Learned estimates of DFT results for known or invented materials (not simulated directly):

ML-r2SCAN+rVV10 shifted to the HSE06 gap run on H15NO7RuSe9V2 in Cc finished: direct absorption onset at α = 1 μm⁻¹ = 2.15 eV
ML-r2SCAN+U shifted to the HSE06 gap run on CrMnO6Sc2 in P1 finished: direct absorption onset at α = 1 μm⁻¹ = 2.83 eV
ML-r2SCAN shifted to the HSE06 gap run on BaCaTi2N4 in P4mm finished: direct absorption onset at α = 1 μm⁻¹ = 1.78 eV
ML-r2SCAN+rVV10 shifted to the HSE06 gap run on Au4In5NaTe12Ti in P-1 finished: direct absorption onset at α = 1 μm⁻¹ = 1.28 eV
ML-r2SCAN+rVV10 shifted to the HSE06 gap run on Ba2GeSe3 in Immm finished: direct absorption onset at α = 1 μm⁻¹ = 1.99 eV
ML-r2SCAN+U+rVV10 shifted to the HSE06 gap run on CuCo5O12 in P-1 finished: direct absorption onset at α = 1 μm⁻¹ = 1.93 eV
ML-r2SCAN+U shifted to the HSE06 gap run on LaO3Tl in C2/c finished: direct absorption onset at α = 1 μm⁻¹ = 2.95 eV
ML-r2SCAN shifted to the HSE06 gap run on NiSe5Zn4 in P1 finished: direct absorption onset at α = 1 μm⁻¹ = 2.02 eV
ML-r2SCAN shifted to the HSE06 gap run on Be2HgSSe8Zn6 in Pmc2_1 finished: direct absorption onset at α = 1 μm⁻¹ = 2.44 eV
ML-r2SCAN+rVV10 shifted to the HSE06 gap run on Cl6H8N2Pd in P2_1/c finished: direct absorption onset at α = 1 μm⁻¹ = 2.53 eV
ML-r2SCAN+U shifted to the HSE06 gap run on Ca3Ge3Hf2O12 in I4_1/a finished: direct absorption onset at α = 1 μm⁻¹ = 3.33 eV
ML-r2SCAN+rVV10 shifted to the HSE06 gap run on CdIn4Ag3SBr8 in C222 finished: direct absorption onset at α = 1 μm⁻¹ = 1.22 eV
ML-r2SCAN+U shifted to the HSE06 gap run on Ac2GeO21Pa2Ti6 in P4_12_12 finished: direct absorption onset at α = 1 μm⁻¹ = 3.33 eV
ML-r2SCAN shifted to the HSE06 gap run on BaO6Sb2Te in P2_1/c finished: direct absorption onset at α = 1 μm⁻¹ = 3.96 eV
ML-r2SCAN+U shifted to the HSE06 gap run on F6HfMn in R-3 finished: direct absorption onset at α = 1 μm⁻¹ = 6.85 eV
ML-r2SCAN+rVV10 shifted to the HSE06 gap run on CsNa2PS4 in I-42m finished: direct absorption onset at α = 1 μm⁻¹ = 4.48 eV
ML-r2SCAN shifted to the HSE06 gap run on Li2NpO6Sc in R3 finished: direct absorption onset at α = 1 μm⁻¹ = 3.22 eV
ML-r2SCAN shifted to the HSE06 gap run on NaNpP2S6 in P-1 finished: direct absorption onset at α = 1 μm⁻¹ = 2.88 eV
ML-r2SCAN shifted to the HSE06 gap run on As6Ba4SrZn2Zr in P-1 finished: direct absorption onset at α = 1 μm⁻¹ = 1.29 eV
ML-r2SCAN shifted to the HSE06 gap with spin–orbit coupling run on FrHoPo2 in R-3m finished: direct absorption onset at α = 1 μm⁻¹ = 1.40 eV
ML-r2SCAN shifted to the HSE06 gap run on H8MoNa3 in I-42m finished: direct absorption onset at α = 1 μm⁻¹ = 3.45 eV
ML-r2SCAN+rVV10 shifted to the HSE06 gap run on CsLa3S5 in Pnma finished: direct absorption onset at α = 1 μm⁻¹ = 3.17 eV
ML-r2SCAN+rVV10 shifted to the HSE06 gap run on C4H9Mn in I41/amd finished: direct absorption onset at α = 1 μm⁻¹ = 3.88 eV
ML-r2SCAN shifted to the HSE06 gap run on KSn2(PO4)3 in R-3c finished: direct absorption onset at α = 1 μm⁻¹ = 6.44 eV
ML-r2SCAN+rVV10 shifted to the HSE06 gap run on As3La3P4Sc4SrTe9 in C2/c finished: direct absorption onset at α = 1 μm⁻¹ = 1.38 eV
ML-r2SCAN+rVV10 shifted to the HSE06 gap run on Ba6SbP3 in P21/m finished: direct absorption onset at α = 1 μm⁻¹ = 1.33 eV
ML-r2SCAN+rVV10 shifted to the HSE06 gap run on Br16CsLi4Na8Rb3 in P-1 finished: direct absorption onset at α = 1 μm⁻¹ = 5.49 eV
ML-r2SCAN+rVV10 shifted to the HSE06 gap run on Ag3Br2ClH8N2O4Si10 in C2/c finished: direct absorption onset at α = 1 μm⁻¹ = 3.24 eV
ML-r2SCAN+rVV10 shifted to the HSE06 gap run on As2CsS3 in Pnma finished: direct absorption onset at α = 1 μm⁻¹ = 2.78 eV
ML-r2SCAN+rVV10 shifted to the HSE06 gap run on Cl8Mg3Tl2 in C2/m finished: direct absorption onset at α = 1 μm⁻¹ = 5.37 eV
ML-r2SCAN shifted to the HSE06 gap run on F3PdRb in P4/mbm finished: direct absorption onset at α = 1 μm⁻¹ = 3.57 eV
ML-r2SCAN shifted to the HSE06 gap with spin–orbit coupling run on As3BiO9 in P2_1/c finished: direct absorption onset at α = 1 μm⁻¹ = 4.45 eV